# A fitted model's guesses for real and hypothetical materials (not calculations)

ML-r2SCAN+rVV10 with HSE06 band edges run on Cu(100) [Fm-3m]/NaH(100) [Fm-3m] Schottky contact (remark: this method failed a lab check) finished: Schottky barrier height for electrons = 1.4 eV
ML-r2SCAN+rVV10 with HSE06 band edges run on P-3m1 Sb2Te(0001) on Fm-3m CaS(100) (remark: this method failed a lab check) finished: Schottky barrier height for electrons = 2.1 eV